crystal & symmetry & functional & reflectance (450 nm) [%] \\
\hline
chromium tin sulfide Cr6SnS5 & C2/m, #12 & ML-r2SCAN+rVV10 & 36.7 \\
VSb4Zn & C2/m & ML-DFT-r2SCAN & 59.2 \\
Sc6PtTe2S3 & C2/m & ML-DFT-r2SCAN & 29.3 \\
intermetallic LaIrGaAl4 & P4/mmm, #123 & ML-DFT-r2SCAN & 48.4 \\
La5Cr2P4Ru2O6 & I4/mmm, #139 & ML-DFT-r2SCAN & 33.3 \\
Sc2Ni12In7 & P-6 & ML-DFT-r2SCAN & 45.9 \\
lanthanum palladium platinum germanide La2PdPt3Ge4 & P-4m2, #115 & ML-DFT-r2SCAN & 39.6 \\
lithium iridium osmium bromide Li10Ir3Os2Br30 & Fm-3m, #225 & ML-r2SCAN+rVV10 & 17.6 \\
intermetallic Sr3CuAg4 & P4/mmm, #123 & ML-DFT-r2SCAN & 60.2 \\
intermetallic Sr2PtIn & Cmcm, #63 & ML-DFT-r2SCAN & 41.9 \\
intermetallic Th7Os3 & P63mc, #186 & ML-DFT-r2SCAN & 59.0 \\
intermetallic Be8Ru & I4/mmm, #139 & ML-DFT-r2SCAN & 48.4 \\
SeNiPt & P-62m, #189 & ML-DFT-r2SCAN & 50.9 \\
intermetallic In2MgBi5 & I4mm, #107 & ML-r2SCAN+rVV10 & 74.1 \\
zirconium nickel silicide Zr2Ni2Si & I4/mmm, #139 & ML-DFT-r2SCAN & 49.4 \\
CaCuIn4 & Cmcm & ML-DFT-r2SCAN & 71.0 \\